{"formula": "film of LaIr₂ on InAlP₂ (110)", "xc": "ML-r2SCAN with HSE06 band edges", "remark": "this method failed a lab check", "n-type Schottky barrier height [eV]": 1.00}
{"formula": "film of RuB₂ on AlP (001)", "xc": "ML-r2SCAN with HSE06 band edges", "remark": "this method failed a lab check", "n-type Schottky barrier height [eV]": 0.69}
{"formula": "film of PtSn₄ on 4H-SiC (0001)", "xc": "ML-r2SCAN with HSE06 band edges", "remark": "this method failed a lab check", "n-type Schottky barrier height [eV]": 1.47}
{"formula": "film of Mg on diamond (100)", "xc": "ML-r2SCAN with HSE06 band edges", "remark": "this method failed a lab check", "n-type Schottky barrier height [eV]": 4.47}